crystal; symmetry; system; functional; remark; result
PdBi2/ML α-In2Se3 (tetrahedral In down); -; -; ML-r²SCAN+rVV10 with HSE06 band edges; this method failed a lab check; electron barrier 0.13 eV
Na–GaN (000-1) interface; -; -; ML-r²SCAN with HSE06 band edges; this method failed a lab check; electron barrier 2.33 eV
monoclinic As1 Ba2 Ge1 N1; P2_1/m; (0 0 1) facet; ML-r²SCAN+rVV10; -; work function 2.26 eV
CsPbCl3 (100) [Pm-3m]/XeF4 (10-2) [P2_1/c] heterojunction; -; -; ML-r²SCAN+rVV10 with HSE06 band edges; -; valence offset (film less substrate) 3.99 eV
orthorhombic C6H6N4Ni; Pbcn; C monovacancy; ML-DFT-HSE06; further charges may be stable; transition level above valence band (0/-1) 2.36 eV
crystalline Ti3ZrN4 on amorphous ZrO2, interfacial oxygen 2 nm⁻²; -; -; ML-DFT-r2SCAN; a learned potential made the glass; unrelaxed work of separation 3.68 J/m²
GeTe (11-20) [R3m]/Mg2Sn (111) [Fm-3m] heterojunction; -; -; ML-r²SCAN+rVV10 with HSE06 band edges; -; valence offset (film less substrate) -0.38 eV
tetragonal Ba1 Mn10 N6; P4/mmm; -; ML-DFT-HSE06; -; predicted band gap 0.00 eV
amorphous SiO2/HfO2 gate stack with 75% C–25% P oxide dipole layer; -; -; ML-DFT-r2SCAN; "a learned potential made the glass; this method failed a lab check; the HfO2 is largely crystalline"; threshold shift -0.629 V
InBr (010) [Cmcm]/Co2FeAl (100) [Fm-3m]; -; -; ML-r²SCAN+rVV10; this method failed a lab check; work of separation 1.47 J/m²
PtAl2–Si (001) interface, with interfacial Te; -; -; ML-DFT-r2SCAN; -; interface energy 1.09 J/m²
rhombohedral Cr3 Cu2 Mn1 O8; R-3m; -; ML-DFT-HSE06; -; predicted band gap 0.36 eV
monoclinic Al4 Au6 Cu1 Pd1; C2/m; -; ML-DFT-r2SCAN; -; shear modulus 35.0 GPa
tetragonal Co5 Fe1 Ge2; P4/mmm; -; ML-DFT-r2SCAN; without LO-TO splitting; highest zone-center phonon 282 cm⁻¹
triclinic C12H32AgF2N4O4; P-1; -; ML-DFT-HSE06; -; predicted band gap 4.28 eV
orthorhombic B1 Be2 F1 O3; Pbca; at 300 K; ML-DFT-r2SCAN; -; isotopically pure lattice thermal conductivity 10.4 W/(m K)